* monoclinic Na3FeV4O12 (C2, no. 5): ML-HSE06, on the structure from r2SCAN+U electronic dielectric constant 3.76
* CdS/Al0.125In0.875P heterojunction on a (110) In0.34Al0.66As substrate: ML-HSE06 with spin–orbit coupling (remark: this method failed a lab check) ΔE_v (CdS relative to In0.875Al0.125P) -0.89 eV
* C0.51H0.38Fe0.11 glass (ρ = 1.787 g/cm³): ML-r2SCAN+rVV10 (remark: a learned potential made the glass) formation energy 0.20 eV per atom
* rhombohedral Cs2CaP2O6 (R-3m, no. 166): ML-r2SCAN+rVV10 estimated energy band gap 5.66 eV
* rhombohedral NiAl15Te12As4 (R3m, no. 160): ML-r2SCAN+rVV10 formation energy -0.45 eV per atom
* InN (10-10) (P6_3mc) with a WC (11-20) (P-6m2) overlayer: ML-r2SCAN+rVV10 with HSE06 band edges (remark: this method failed a lab check) φ_Bn -0.78 eV
* tetragonal Mg4Au5Sb (P4/mmm, no. 123): ML-r2SCAN G 20.6 GPa
* monoclinic InVO4 (C2/m, no. 12), (0 1 0)-oriented surface, from the bulk band edges: ML-HSE06 VBM depth below vacuum 7.82 eV
* LaI2 (I4/mmm), (001) surface: ML-r2SCAN+rVV10 surface energy γ 0.16 J m⁻²
* P63/mmc Na3As(0001) on F-43m GaAs(111)A, fit 3: ML-r2SCAN+rVV10 with HSE06 band edges ΔE_v (Na3As relative to GaAs) -0.35 eV
* hexagonal Ti (P6_3/mmc, no. 194), dilute limit of Co doping: ML-r2SCAN enthalpy of solution from the pure element 0.61 eV
* β-AlGaO3/β-Ga2O3 heterojunction on a (010) β-Al0.5Ga1.5O3 substrate: an ML model of a dielectric-dependent hybrid with spin–orbit coupling (remark: this method failed a lab check) ΔE_v (β-AlGaO3 relative to β-Ga2O3) 0.00 eV
* cubic Ba4GeSe2 (Pn-3, no. 201), (1 0 0)-oriented surface: ML-r2SCAN surface energy γ 0.41 J m⁻²
* monoclinic TiGeAs (P2_1/c, no. 14), (1 0 0)-oriented surface: ML-RPBE DFT (RPBE) adsorption energy for N* 0.22 eV
* hexagonal YNi4B (P6/mmm, no. 191), (10-12)-oriented surface: ML-r2SCAN E_vac − E_F 4.03 eV
* P63/mmc Nb2AlC(0001) on Fd-3m C(100): ML-r2SCAN+rVV10 with HSE06 band edges (remark: this method failed a lab check) φ_Bn 4.20 eV
* Ge/In0.125Al0.875As0.9375P0.0625 heterojunction on a (001) In0.625Al0.375As substrate: ML-HSE06 with spin–orbit coupling (remark: this method failed a lab check) ΔE_v (Ge relative to In0.125Al0.875As0.9375P0.0625) 1.05 eV
* monoclinic Eu5Y2V5Pd2Au5 (C2/m, no. 12): ML-r2SCAN electrical resistivity at 300 K 105 μΩ cm
* trigonal ZrS2 (P-3m1, no. 164), nitrogen-on-sulfur substitution (N_S): ML-HSE06 (remark: further charges may be stable) (0/-1) CTL above the VBM 0.01 eV
* triclinic Ba3Lu2Sc3Cu3O12 (P-1, no. 2), oxygen interstitial (O_i), Δμ at the growth limit of lowest defect ΔH_f: ML-r2SCAN with HSE06 band edges (remark: further charges may be stable) defect formation energy E^f for a mid-gap Fermi level 0.30 eV
* MgHgS2 (P-4m2): ML-r2SCAN directionally averaged lattice thermal conductivity κ_l at 300 K for a monoisotopic composition (Peierls–Boltzmann equation, r2SCAN) 2.28 W/mK
* Pb (111)/1L-MoSSe (Se side down) junction: ML-r2SCAN+rVV10 with HSE06 band edges (remark: this method failed a lab check) φ_Bn 0.60 eV
* orthorhombic Pt3SrSb2 (Cmcm, no. 63), (1 3 0)-oriented surface: ML-r2SCAN E_vac − E_F 3.95 eV
* monoclinic ordered ZnSnAs0.5P1.5 (C2, no. 5), (0 0 1)-oriented surface, from the bulk band edges: ML-HSE06 VBM depth below vacuum 4.92 eV
* 2L-ZrCl2: ML-r2SCAN+rVV10 (remark: this method failed a lab check) work of separation W_sep 0.251 J m⁻²
* Si2As2O7 (P-1), interstitial Si: ML-r2SCAN with HSE06 band edges (remark: further charges may be stable) (+1/0) CTL above the VBM 3.16 eV
* Al0.0625Ga0.9375As0.0625Sb0.9375/Al0.25Ga0.75As0.5Sb0.5 heterojunction on a (110) InAs0.3125P0.6875 substrate: ML-HSE06 with spin–orbit coupling (remark: this method failed a lab check) ΔE_c (Al0.25Ga0.75As0.5Sb0.5 relative to Al0.0625Ga0.9375As0.0625Sb0.9375) -0.22 eV
* η-carbide-type Zr4Pd2O, (3 3 1)-oriented surface: ML-PBEsol surface energy γ 2.01 J m⁻²
* rhombohedral TlCrF6 (R-3, no. 148), (1 0 1)-oriented surface: ML-r2SCAN+U surface energy γ 0.62 J m⁻²
* amorphous K50As15Te24In11: ML-r2SCAN+rVV10 (remark: a learned potential made the glass) Young's modulus E 20.8 GPa
* SiGe3Pd8O24 (Pnnm): ML-HSE06 estimated energy band gap 1.73 eV
* orthorhombic La3AgO5 (Fmm2, no. 42), oxygen interstitial (O_i): ML-HSE06 (remark: further charges may be stable) (+1/0) CTL above the VBM 0.34 eV